Task: estimate the ML-r²SCAN+rVV10 result for a Fm-3m VN (100)/Pnnm RuAs₂ (101) junction (remark: this method failed a lab check).
Answer: work per unit area to separate the interface into two free surfaces 1.69 J/m2

Q: What does ML-r²SCAN with HSE06's shift give for amorphous As39Ge18Se18Te25 (remark: a learned potential made the glass; this method failed a lab check)?
A: The predicted band gap energy by the Tauc method is 0.86 eV.